Calculated results with some random noise added

Crystal, Symmetry, System, Method, Remark, Result
ZnO, P63mc, "N substituting O and migrating via a O vacancy with charge +1, wurtzite", approximate HSE06, -, migration barrier (within the (0 0 1) plane) 2 eV
monoclinic HfO2, -, substitutional Mg on the Hf site paired with one Ca atom in place of a host Hf atom at nearest-neighbour distance, approximate HSE06, the host may rearrange around Ca_Hf–Mg_Hf(0); the host may rearrange around Ca_Hf–Mg_Hf(-2), transition level for 0/-2 relative to the VBM 0.99 eV
beta-Ga2O3, -, nearest-neighbour pair of one Al atom in place of a host Ga atom and one O atom in an interstitial position, approximate HSE06, -, +1/0 charge-state transition energy above the VBM 1.33 eV
α-Al2O3, R-3c, complex of a Ti_Al substitution and a H atom at an interstitial site, approximate HSE06, -, +2/+1 charge-state transition energy above the VBM 3.49 eV
cubic BN, -, O_N-V_B complex, approximate HSE06, -, binding energy with pair and constituents neutral 5.86 eV
4H-SiC, -, B_C-Si_C pair, approximate HSE06, -, "complex binding energy, B_C(0) + Si_C(0) → B_C–Si_C(0) 1.07 eV"
"Hf0.5Zr0.5O2 in hafnia's polar orthorhombic form, with Hf and Zr in alternate (001) planes", -, single Zr vacancy directly beside F occupying one O site, approximate HSE06, the host may rearrange around F_O–v_Zr(0); F_O–v_Zr can rearrange into a lower defect, location of ε(0/-1) above the valence band edge 1.34 eV
baddeleyite (ZrO2), -, O vacancy as a nearest neighbour of a single O vacancy, approximate HSE06, -, binding energy associated with v_O(-1) + v_O(0) → v_O–v_O(-1) 0.4 eV
β-Si3N4, -, P substituting for Si beside Mg replacing a Si atom, approximate HSE06, -, ε(+1/0) − E_V 0.31 eV
wurtzite BeO, -, interstitial H with H at an interstitial site as its nearest neighbour, approximate HSE06, -, pair binding energy at total charge +2 -0.41 eV
diamond (C), -, Be on C's site next to a vacancy of C, approximate HSE06, -, binding energy (positive if they attract) (between neutral defects) 5.19 eV
hexagonal La2O3, P-3m1, O monovacancy adjacent to the Hf-on-La substitution, approximate HSE06, -, binding energy for Hf_La(-1) + v_O(-2) → Hf_La–v_O(-3) 0.8 eV
diamond cubic Si, -, Sb_Si-H_i complex, approximate HSE06, -, complex binding energy for total charge 0 1.16 eV
zinc-blende InP, -, complex of Be in place of one In atom and Zn in place of one In atom, approximate HSE06, the host may rearrange around Be_In–Zn_In(0), pair binding energy at total charge 0 0.4 eV
Y2O3, -, "H in interstitial configuration in charge state -1, bixbyite", approximate HSE06, "The lowest form's or the saddle's largest moves, in the smaller cell and then in HSE06, add up to over 0.8 Å, so HSE06's value is less sure", hopping barrier for long-range diffusion (in all three dimensions) 1.46 eV
GaSb, -, "0 state of Pd_int, zinc-blende", approximate r2SCAN, -, migration enthalpy (in all three dimensions) 0.51 eV
wurtzite AlN, P63mc, Be_Al substitution paired with Sc at an Al site, approximate HSE06, -, +1/0 transition level relative to the CBM (downward) 5.78 eV
LaAlO3, -, "-2 state of the C interstitial, rhombohedral", approximate r2SCAN, -, diffusion barrier (in all three dimensions) 2.32 eV
Si2N2O, Cmc21, substitutional N on the O site next to an empty O lattice site, approximate HSE06, -, (+2/+1) level measured from the valence band maximum 0.8 eV
2H-WS2, -, N in place of one S atom paired with O at a S site, approximate HSE06, N_S–O_S(0) has its parts in two layers, binding energy for N_S(0) + O_S(0) → N_S–O_S(0) -0.31 eV
wurtzite GaN, -, P substituting for N next to the Ga vacancy, approximate HSE06, P_N–v_Ga can rearrange into a lower defect, "complex binding energy, P_N(0) + v_Ga(-3) → P_N–v_Ga(-3) 0.89 eV"
α-quartz SiO2, -, first-neighbour pair formed by the H_i defect and P occupying one Si site, approximate HSE06, P_Si–H_i(+2) is lower with its parts further apart, binding energy (positive if they attract) (P_Si(+1) + H_i(+1) → P_Si–H_i(+2)) -1.84 eV
rutile TiO2, -, F substituting O and migrating via a O vacancy carrying total charge +3, approximate HSE06, "The guest and the vacancy have formal charges of one sign, so they may repel, and be kept together only by the definition", rate-limiting migration barrier (in all three dimensions) 1.34 eV
InGaZnO4, P2/m, "vacant In site next to Mg at a site normally held by Zn, an ordered alloy", approximate HSE06, the host may rearrange around Mg_Zn–v_In(0); Mg_Zn–v_In can rearrange into a lower defect; the host may rearrange around v_In(0), binding energy of the neutral pair -0.47 eV
zinc-blende ZnS, -, mobile interstitial Br [+1], approximate r2SCAN, -, rate-limiting migration barrier (in all three dimensions) 1.11 eV
alpha-quartz GeO2, P3121, V_Ge-V_O complex, approximate HSE06, the host may rearrange around v_Ge–v_O(-4); v_Ge–v_O(-4) may not be converged; v_Ge–v_O can rearrange into a lower defect; v_Ge(-4) may not be converged; v_Ge can rearrange into a lower defect, binding energy (positive if they attract) (v_Ge(-4) + v_O(0) → v_Ge–v_O(-4)) 1.31 eV
rutile SnO2, P42/mnm, Zn on Sn's site, approximate HSE06, -, location of ε(+1/0) above the valence band edge 1.1 eV
"zircon, ZrSiO4", -, Ni(i) in the 0 charge state, approximate HSE06, -, diffusion barrier (along [0 0 1]) 0.19 eV
ZnTe, -, "-2 state of S interstitial, zinc-blende", approximate HSE06, -, migration enthalpy (in all three dimensions) 0.96 eV
zinc-blende GaAs, F-43m, N_As-Se_As complex, approximate HSE06, the host may rearrange around N_As–Se_As(-1), stabilization energy of the pair in N_As(0) + Se_As(+1) + 2 e⁻ → N_As–Se_As(-1) -0.26 eV
bixbyite In2O3, -, interstitial O, approximate HSE06, -, position of the 0/-2 level above the VBM 2.35 eV